{"formula": "ScTlNa2F6", "sg": "R-3, No. 148", "xc": "ML-r2SCAN+rVV10", "in-plane (ab) hole effective mass [m_e]": 3.08}
{"formula": "Ba2O2H2IBr", "sg": "P3m1, No. 156", "xc": "ML-r²SCAN", "in-plane (ab) hole effective mass [m_e]": 1.38}
{"formula": "Cu2MgLaTe4", "sg": "I-4", "xc": "ML-r2SCAN+rVV10", "in-plane (ab) hole effective mass [m_e]": 1.01}
{"formula": "ordered K0.25Li0.75SbO3", "sg": "R32, No. 155", "xc": "ML-r²SCAN", "in-plane (ab) hole effective mass [m_e]": 7.2}